About these data: all values are estimated by a machine-learned model of the named method and are neither calculated nor measured. Some random noise has been added.

Note on the Te-on-O substitution in the first coordination shell of one Sc atom in an interstitial position in orthorhombic Si2N2O: pair stabilization energy (energy saved by combining two neutral defects into a neutral complex) with ML-predicted HSE06 is 0.1 eV.
The ML-predicted HSE06 prediction for the binding energy (neutral pair relative to its separate neutral parts, positive if bound) of Al at an interstitial site paired with interstitial S at nearest-neighbour distance in AlN (P63mc) is 3.96 eV.
At the ML-predicted HSE06 level, the total neutral-cluster binding energy for the vacancy-dopant cluster SnBV in Ge (Fd-3m) is about 0.6 eV.
For a system consisting of one Cr atom in an interstitial position paired with the B-on-Ga substitution at nearest-neighbour distance in GaSb (F-43m) (remark: all defects neutral), the ML-predicted HSE06 pairwise binding energy is 1.0 eV.
The table lists the ML-predicted r2SCAN dopant segregation energy for the C_Si substitutional defect at the interface of SiGe(001) with an overlayer of amorphous La0.9Ga0.1O1.5 (remark: an idealized interface; a learned potential made the glass) as about -0.9 eV.
For reference, the ML-predicted r2SCAN relaxed work of separation for an overlayer of Rh(111) on ZrO2(-111) (baddeleyite structure) with S at an areal density of 12.0 nm^-2 at the buried interface (remark: not checked against measurements) is 0.2 J/m2.
The table lists the ML-predicted HSE06 pair binding strength (energy by which the neutral pair lies below its separate neutral constituents) for the nearest-neighbour pair of W occupying one Si site and a substitutional Ge atom in Si as about 0.20 eV.
If ML-predicted r2SCAN+rVV10 is used for NiAl(110) bonded to Ti2N(110) (anti-rutile structure) with a sheet density of 6.3e14 N atoms per cm² in between (remark: this method has passed no lab check, and failed one on pairs that react), the resulting film-substrate work of separation (including relaxation, with the impurity remaining on the surface where it is more stable) is 2.2 J/m2.
The table lists the ML-predicted r2SCAN+rVV10 relaxed film-substrate work of separation for the Rh(111)/TiN(001) (rock salt structure) interface with 0.60 ML of F (remark: this method has passed no lab check, and failed one on pairs that react) as 0.7 J/m2.
